Surrogate-model predictions

We ran ML-r²SCAN+rVV10 on Fm-3m LaMg3(100) on P63/mmc Ta3AlC2(0001) and found that its interface separation energy is 2.56 J m⁻².
When a film of TlAgTe(001) [Pnma] on MgI2(0001) [P-3m1] is calculated with ML-r²SCAN+rVV10, the interface separation energy is 0.18 J m⁻².